| Crystal | Space group | System | Theory | Work function [eV] |
|---|---|---|---|---|
| ordered YGa2.5Al0.5 | I4/mmm, tetragonal | (101)-oriented surface | ML-DFT-LDA | 4.19 |
| TaNiBe2 | P4/mmm, tetragonal | (211)-oriented surface | ML-r²SCAN | 4.37 |
| Pt6Si5 | P21/m, monoclinic | (10-1)-oriented surface | ML-r²SCAN | 4.94 |
| La2Mg2Ru | C2/c, monoclinic | (311)-oriented surface | ML-RPBE | 2.96 |